Estimates for ideal, clean interfaces

Formula  Theory  Remark  Result
rhombohedral MoS2(0001)/trigonal CaCd2P2(0001) stack  surrogate r2SCAN+rVV10  -  work of separation per unit area 0.47 J/m²
rock-salt SrPo(100)/cubic PbTe(100) stack  surrogate r2SCAN+rVV10  -  work of separation per unit area 0.75 J/m²
Bi(0001) on Li2SiO3(100) (lithium metasilicate structure)  surrogate r2SCAN+rVV10  this method failed a lab check: a work of adhesion's change between two substrates  interface separation energy 0.21 J/m²
P-4m2 Si3Ge(110) [diamond structure (100)] on Cmcm Sr2Ta2O7(010)  surrogate r2SCAN+rVV10  -  work of separation per unit area 0.65 J/m²
R-3c Ga2O3(01-12) on P42/nmc HfO2(100)  surrogate r2SCAN+rVV10  -  work of separation per unit area 2 J/m²
Pm-3m Ti3AlN(100) on C2/m Ga2O3(100)  surrogate r2SCAN+rVV10  this method failed a lab check: work of separation  work of separation per unit area 2.54 J/m²
orthorhombic NiSi(111)/orthorhombic Cu2SnTe3(121) stack  surrogate r2SCAN+rVV10  -  work of separation per unit area 1.68 J/m²
I41md NbP(101) on R-3m Al4C3(0001)  surrogate r2SCAN+rVV10  this method failed a lab check: work of separation  work of separation per unit area 1.32 J/m²
fcc Au(110)/tetragonal KInTe2(100) stack  surrogate r2SCAN+rVV10  this method failed a lab check: work of separation  work of separation per unit area 0.8 J/m²
hexagonal Tb(0001)/ε-GaSe(0001) stack  surrogate r2SCAN+rVV10  this method failed a lab check: work of separation  work of separation per unit area 1.72 J/m²
monoclinic Mg3P2O8(011)/trigonal SrSb2O6(10-12) stack  surrogate r2SCAN+rVV10  -  work of separation per unit area 0.88 J/m²
bcc Mo(100)/cubic V3Sn(100) stack  surrogate r2SCAN+rVV10  -  work of separation per unit area 5.2 J/m²
orthorhombic HfSi(001)/hexagonal MgTe(10-10) stack  surrogate r2SCAN+rVV10  this method failed a lab check: work of separation  work of separation per unit area 0.87 J/m²
Im-3m Ta(100) on P-3m1 CaI2(0001)  surrogate r2SCAN+rVV10  this method failed a lab check: work of separation  work of separation per unit area 0.31 J/m²
rhombohedral LaCuO3(10-14)/α-SrTa2O6(100) stack  surrogate r2SCAN+rVV10  this method failed a lab check: work of separation  work of separation per unit area 2.31 J/m²
Pm-3m ScPd3(100) on I4/mmm TaNi2(112)  surrogate r2SCAN+rVV10  -  work of separation per unit area 4.09 J/m²
cubic BaZrO3(110)/monoclinic As2Se3(010) stack  surrogate r2SCAN+rVV10  -  work of separation per unit area 0.6 J/m²
Pm-3m PaIr3(100) on R-3m KLaS2(10-14)  surrogate r2SCAN+rVV10  this method failed a lab check: work of separation  work of separation per unit area 1.57 J/m²
bcc Cs(110)/cubic ThN(100) stack  surrogate r2SCAN+rVV10  -  work of separation per unit area 0.33 J/m²
tetragonal Cr5B3(001)/rock-salt CdO(100) stack  surrogate r2SCAN+rVV10  this method failed a lab check: work of separation  work of separation per unit area 3.68 J/m²
tetragonal ZnCN2(100)/monoclinic La2Si2O7(001) stack  surrogate r2SCAN+rVV10  -  work of separation per unit area 1.48 J/m²
fluorite-type NiSi2(111)/hexagonal GaN(0001)A stack  surrogate r2SCAN+rVV10  this method failed a lab check: work of separation  work of separation per unit area 3.57 J/m²
P-3m1 PtTe2(0001) on P63/mcm Y5Si3(0001)  surrogate r2SCAN+rVV10  -  work of separation per unit area 2.09 J/m²
Cu3Au(111) coating on A-type sesquioxide-structured La2O3(0001)  surrogate r2SCAN+rVV10  this method failed a lab check: a work of adhesion's change between two substrates  interface separation energy 0.89 J/m²